{"formula": "trigonal HfSe2 (10-10) surface", "sg": "P31m", "xc": "ML-r2SCAN+rVV10", "IP [eV]": 5.91}
{"formula": "monoclinic MgSc2S4", "sg": "P2/m", "case": "vacancy-mediated S self-diffusion, ion charge: -2, path: the easiest", "xc": "ML-r2SCAN on a learned potential's paths", "migration barrier [eV]": 1.47}
{"formula": "Ag", "sg": "Fm-3m", "case": "dilute Mo solute", "xc": "ML-DFT (r2SCAN)", "heat of solution ΔH_sol from the pure element [eV]": 2.63}
{"formula": "tetragonal Gd2RuO2", "sg": "I4/mmm", "case": "vacancy-mediated O self-diffusion, path: the easiest", "xc": "ML-r2SCAN on a learned potential's paths", "migration barrier [eV]": 1.64}
{"formula": "orthorhombic YAlSiO5 (001) surface", "sg": "Pbam", "case": "from the bulk band edges", "xc": "ML-hybrid DFT (HSE06)", "IP [eV]": 7.84}
{"formula": "monoclinic double perovskite La2MgHfO6", "case": "vacancy on the Hf sublattice, at the allowed chemical potentials that minimize its formation energy", "xc": "ML-r2SCAN with HSE06 band edges", "remark": "further charges may be stable", "ΔHf (EF = E_VBM + Eg/2) [eV]": 0.98}
{"formula": "PbHf0.25Ti0.75O3/BiScO3 on GdScO3(001)", "xc": "an ML model of a dielectric-dependent hybrid + SOC", "remark": "this method failed a lab check", "hole barrier from PbHf0.25Ti0.75O3 into BiScO3 [eV]": 0.11}
{"formula": "monoclinic As2Te3(100) on a NiSe(10-11) [R3m] substrate, lattice match 3", "xc": "ML-r2SCAN+rVV10", "remark": "this method failed a lab check", "W_sep [J/m²]": 0.44}
{"formula": "amorphous Y56As28Ti16 oxide", "xc": "an ML model of a learned potential", "mass per unit volume [g/cm³]": 4.69}
{"formula": "ZnCdSi2P4", "sg": "I-4", "case": "C on P's site", "xc": "ML-hybrid DFT (HSE06)", "remark": "further charges may be stable", "acceptor ionization energy (0/-) [eV]": 0.09}
{"formula": "Zn0.625Cd0.375S0.125Se0.875/ZnSe on ZnSe(001)", "xc": "ML-HSE06 + SOC", "remark": "this method failed a lab check", "electron barrier from Zn0.625Cd0.375S0.125Se0.875 into ZnSe [eV]": 0.40}
{"formula": "tetragonal Er2Au2In", "sg": "P4/mbm", "xc": "ML-DFT (r2SCAN)", "bulk modulus [GPa]": 94}